Surrogate-model predictions

When Na₂S(111) grown on SnO₂(110) is calculated with ML-predicted r²SCAN+rVV10, the work of separation is 0.64 J/m2.
When ScPt₃(100) grown on ZnAl₂Te₄(100) is calculated with ML-predicted r²SCAN+rVV10 (remark: this method failed a lab check: work of separation), the work of separation is 2.12 J/m2.
When CuBr(110) grown on Au₂O₃(110) is calculated with ML-predicted r²SCAN+rVV10, the work of separation is 1.87 J/m2.
We ran ML-predicted r²SCAN+rVV10 on TaC(100) grown on CdZnTe₂(100) [zincblende (110)] (remark: this method failed a lab check: work of separation) and found that its work of separation is 0.65 J/m2.